Estimates for ideal, clean interfaces

According to ML-r²SCAN+rVV10, Pm-3m AuZn(100) on Pnma NiSi(011) has a work of separation (WoS) of 2.62 J/m^2.

At the ML-r²SCAN+rVV10 level, monoclinic HfS$_{3}$(001) covered by cubic Nb$_{3}$Al$_{2}$C(110) (remark: this method failed a lab check: work of separation) shows a work of separation (WoS) of 2 J/m^2.